Estimates, from a fitted model

# ML-estimated rigidity [GPa]; ML-estimated total thermal conductivity [W/(m K)]
Al<sub>2</sub>Fe<sub>3</sub>Ge<sub>3</sub>O<sub>12</sub> = 80 4.10
CsMo<sub>2</sub>O<sub>2</sub>F<sub>9</sub> = 9 0.95
Fe<sub>17</sub>S<sub>18</sub> = 35 6.2
HfGa<sub>3</sub>Ni<sub>9</sub>P<sub>5</sub> = 67 6.7
Fe<sub>3</sub>C<sub>2</sub> = 100 14.5
Sc2Ge2O7 = 66 7.2
Lu<sub>2</sub>C<sub>2</sub>O<sub>7</sub> = 52 3.63
NbVFe<sub>2</sub>O<sub>8</sub> = 53 3.06
BiCr<sub>2</sub>IO<sub>8</sub> (P4<sub>2</sub>/mnm) = 49 1.81
NiMo<sub>2</sub> = 100 20.6
Cu<sub>2</sub>SiO<sub>4</sub> (R-3) = 53 4.96
Sr<sub>0.6</sub>Ca<sub>0.4</sub>F<sub>2</sub> = 36 3.95
CdSe0.95Cr0.05 (F-43m) = 15 4.26
Mn<sub>2</sub>SnC = 56 12.5
CuH<sub>2</sub> = 28 5.9
Cr<sub>2</sub>CdH<sub>2</sub>S<sub>6</sub>Ag<sub>2</sub> = 20 0.62